Machine-learning estimates, not calculations

compound, functional, work of separation (WoS) [J m⁻²]
Cs2O(0001) grown on AlAs(111)B, ML-predicted r2SCAN+rVV10, 0.5
P21/m Nb2Se3(10-1) on Pbcn Mo2C(010), ML-predicted r2SCAN+rVV10, 1.9